Estimates, from a fitted model

# ML-estimated Debye temperature [kelvins]
Si3P is 500
As2BaS2 is 210
CeCu2Si0.14Ge1.86 is 320
HfV2Mo is 290
PtSb0.4Ge1.6 is 260
Zn0.66Pt0.34S2 is 300
In2GeS3 is 220
Ba2TiS2Se2 is 210
CoSm2MnO5 is 380
LiY3SiSe7 is 260
YSnBi is 200
monoclinic GaPd2Te2 (P21/m, monoclinic) is 190
Cu0.03Zr0.6Ta0.4N2 is 510
HfRu2 is 310
InAs0.18Sb0.82 is 210
Mg2O6 is 640